Surrogate-model predictions

Calculations on Sc substituting Ta and migrating via a Ta vacancy in rock-salt TaC with ML-predicted r2SCAN yield a migration enthalpy of 4.78 eV.